Estimates, from a fitted model

Columns: ML-estimated bandgap [eV]; ML-estimated characteristic Debye temperature [K]; ML-estimated bulk modulus [gigapascals]
Sm1.8Ga0.2O3 is 5.1 395 145
Ba0.25Sr0.75Mo2Se2O11 is 3.1 305 43.3
CuAgZnSnSe4 is 1.0 216 54
Hg0.95Mg0.05Te (mercury magnesium telluride) is 0.18 137 42.7
La2V2BrO9 is 3.4 361 88
Sb0.18Bi0.82SeI (Pnma) is 1.3 128 22.7
CaMgS2O8 is 8.4 500 59
SrBrI (Pnma) is 5.5 157 25.8
BeCd12S10Cl6 is 2.7 202 42.5
Sn3.95Ge0.05Se3 is 0.73 188 33.0
TiCo0.3Ni0.7O3 (titanium cobalt nickel oxide) is 2.3 583 184
NaMn0.04Fe0.96W2O8 is 2.3 359 91
Br6STl2 is 2.2 121 18.8
Rb2SnBr3.38I2.62 is 1.8 113 11.7
Gd2.3Sc1.7S6 (gadolinium scandium sulfide) is 2.0 312 82
Ag2ZrF2(SO3)2 is 3.5 246 37.2